These calculated values have been blurred a little, so none is exact.

Note on diffusion of interstitial Mo in 3C-SiC (neutral): 3D migration energy barrier E_m with approximate r²SCAN is 2.3 eV.
The entry for diffusion of interstitial N in tetragonal ZrO2 (+3 charge state) (remark: The lowest form's or the saddle's largest moves, in the smaller cell and then in HSE06, add up to over 0.8 Å, so HSE06's value is less sure) records the approximate HSE 3D migration energy barrier E_m as about 1.03 eV.
Question: For P migration by the interstitial mechanism in Al2O3 (R-3c, corundum, charge -1), what is the 3D migration energy barrier E_m in approximate r²SCAN? Answer: 1.65 eV.
Turning to migration of the Hf_{Ti}–v_{Ti} pair in anatase TiO2 (-4 charge state) (remark: The r2SCAN search in 216 sites also met a path whose top is at only about 2.3 eV), the approximate r²SCAN ΔE_m for migration in the (1 0 -1) plane amounts to 2.93 eV.
For reference, the approximate r²SCAN migration barrier E_m in the [0 0 1] direction for Ar migration by the interstitial mechanism in GeO2 (P42/mnm, rutile, charge 0) is 0.44 eV.
Within approximate r²SCAN, the ΔE_m for migration in the (0 0 1) plane for diffusion of interstitial Al in ZnO (+3 charge state) (remark: In r2SCAN a form with the displaced host atom further from the guest, or the host further rearranged, lies up to 0.3 eV below the lowest compact form) comes to 1.7 eV.
For migration of the Si_{Nb}–v_{Nb} pair in Nb, the 3D migration energy barrier E_m at the approximate r²SCAN level of theory is 0.77 eV.
For diffusion of interstitial Mo in ZnO (+4 charge state, unpaired electrons: 2) (remark: In r2SCAN a form with the displaced host atom further from the guest, or the host further rearranged, lies up to 0.8 eV below the lowest compact form), we find the approximate HSE ΔE_m for migration in the (0 0 1) plane to be about 1.2 eV.
The migration barrier E_m in the [0 1 0] direction obtained with approximate HSE for diffusion of interstitial B in ordered crystalline InGaZnO4 (+3 charge state) is 1.16 eV.
The approximate HSE number for the 3D migration energy barrier E_m of diffusion of interstitial Ni in bixbyite Sc2O3 (neutral) is about 0.47 eV.
The entry for diffusion of interstitial F in GaAs (-1 charge state) records the approximate HSE 3D migration energy barrier E_m as about 1.04 eV.
Next is diffusion of interstitial Ru in rutile TiO2 (+2 charge state) (remark: The test that the top is a first-order saddle didn't settle), where approximate HSE puts the migration barrier E_m in the [0 0 1] direction at 3.1 eV.
